All results below come from a machine-learned surrogate that estimates what the named method would give; none is a calculation or measurement. Some random noise has been added.

The entry for Al(111) in contact with SnO2(110) (rutile structure) across an interface containing 8.2e14 C atoms per square centimetre (remark: not checked against measurements) records the ML-DFT-r2SCAN interfacial work of separation (both surfaces relaxed, impurity retained by the one that binds it more strongly) as 0.96 J m⁻².
If ML-DFT-HSE06 is used for a vacancy whose nearest neighbours include two Ge and one Bi in diamond cubic Si (Fd-3m), the resulting cluster binding energy (isolated neutral vacancy and dopants minus the neutral cluster) is 3.0 eV.
As for Pd at an interstitial site at the Si(110) face beneath a layer of ZrSi (remark: an idealized interface), the bulk-to-interface transfer energy (dopant energy at the best interface site minus that in the semiconductor) with ML-DFT-r2SCAN comes out at -2.1 eV.
In the case of a H-for-O substitution complexed with a N interstitial defect in cubic MgO (magnesia) (Fm-3m, no. 225), the binding energy of the complex for neutral pair from neutral constituents (energy cost of separating the pair) from ML-DFT-HSE06 is about 5.9 eV.
The short answer is that the ML-DFT-r2SCAN work of separation after relaxation for Ca(001) on WC-terminated W2C(110) (ζ-Fe2N structure) with a sheet density of 4.2e14 S atoms per cm² between them (remark: not checked against measurements) is about 2.3 J m⁻².
What does ML-DFT-r2SCAN give for the segregation energy of one Ta atom in an interstitial position where Fe meets Ge(110) (remark: an idealized interface)? about -3.3 eV.
If you need the E_bind (positive means attraction) for neutral defects for a complex of a La dopant on a Zn site and the H interstitial in IGZO (P2/m, No. 10, ordered alloy), ML-DFT-HSE06 gives 1.0 eV.
The relaxed adhesion energy (work per area to split the interface, minimized over which surface keeps the impurity) that ML-DFT-r2SCAN assigns to Co(0001)/Al-terminated LiAlO2(101) (γ-LiAlO2 structure) with 4.8e14 H atoms per square centimetre between film and substrate (remark: not checked against measurements) is 1.35 J m⁻².
Next is S substituting for Si at the RuO2/Si(001) interface (remark: an idealized interface), where ML-DFT-r2SCAN puts the dopant segregation energy (positive if the dopant prefers the semiconductor interior to every interface site) at -2.9 eV.
For reference, the ML-r2SCAN+rVV10 work of separation (relaxed, with the impurity staying on whichever surface gives the lower energy) for Ni(111) on ZrO2(100) (polar orthorhombic hafnia structure) with Ti impurities at 6.5e14 cm⁻² where the two meet (remark: this method failed a lab check: a work of adhesion's change between two substrates) is 2.7 J m⁻².
For the association energy for neutral pair from neutral constituents (positive if bound) for the Nb–Fe complex (Nb_Ge–Fe_Ge) in zinc-blende Si0.5Ge0.5 (F-43m, ordered arrangement of the alloy atoms), the ML-DFT-HSE06 value is about 1.0 eV.
The relaxed separation energy per unit area that ML-r2SCAN+rVV10 assigns to the Mo(110)/TaN(001) (rock salt structure) interface after the addition of B at 0.93 monolayer coverage (remark: this method has passed no lab check, and failed one on pairs that react) is about 3.0 J m⁻².
Using ML-DFT-HSE06, we find that the E_bind for neutral defects (positive if bound) for an yttrium-for-silicon substitution next to a vanadium interstitial defect in zinc blende Si0.5Ge0.5 (F-43m, an ordered alloy) is 1.85 eV.
For the neutral-interstitial binding energy of the Cu interstitial bound to a vacancy whose nearest neighbours include one As in diamond-cubic Ge (Fd-3m), ML-DFT-HSE06 yields 3.27 eV.
Our ML-DFT-HSE06 estimate of the pair binding energy for neutral defects (positive = bound) for the nitrogen-scandium pair (N_O–Sc_i) in monoclinic gallia is about 2.90 eV.
System: Fe(110) deposited over H at 11.2 atoms per nm² on NiGe(011) (MnP structure) (remark: not checked against measurements); functional: ML-DFT-r2SCAN; separation energy per unit area (after relaxation, impurity kept on the side that minimizes the energy): 1.86 J m⁻².
